# Learned estimates of DFT results for known or invented materials (not simulated directly)

With ML-r2SCAN+rVV10, we obtain for Cs6Sn2C29 [Pmc21, #26] an ωp of 3.0 eV.
Calculations on YbRh3C [Pm-3m, #221] with ML-r²SCAN yield an ωp of 2.6 eV.
With ML-r2SCAN+rVV10, we obtain for ZnMo6Te6 [C2, #5] an ωp of 0.9 eV.
With ML-r2SCAN+rVV10, we obtain for Ca4InAs [Fd-3m, #227] an ωp of 1.2 eV.
Calculations on NbGeSe2 [P21/c, #14] with ML-r2SCAN+rVV10 yield an ωp of 2.2 eV.
Calculations on Sc2Pt5Zr3 [Cmc21, #36] with ML-r²SCAN yield an ωp of 2.5 eV.
With ML-r²SCAN, we obtain for CeFeSi2 [P-1, #2] an ωp of 1.2 eV.
With ML-r²SCAN, we obtain for LaY2Ni2Ga2 [R-3m] an ωp of 3.1 eV.
With ML-r²SCAN, we obtain for LaRhGa4 [Pmma, #51] an ωp of 3.0 eV.
With ML-r²SCAN, we obtain for Ti5Si2N8 [R-3m, #166] an ωp of 3.7 eV.
With ML-r²SCAN, we obtain for MgPt3Zn2 [P4/mmm] an ωp of 7.0 eV.
Calculations on La4Rh2Ag5 [P2/m, #10] with ML-r²SCAN yield an ωp of 3.0 eV.
With ML-r2SCAN+rVV10, from the Fermi surface, we obtain for Ca2Tm5S8 [I4/mmm, #139] an average unscreened plasma frequency of 4.2 eV.
With ML-r²SCAN, we obtain for LiMgPdSi [F-43m, #216] an ωp of 6.7 eV.
Calculations on Ca2MnCoGe4 [P2] with ML-r²SCAN yield an ωp of 2.0 eV.
With ML-r²SCAN, we obtain for Y4Ni2BiPd5Pt8 [Fmm2, #42] an ωp of 2.8 eV.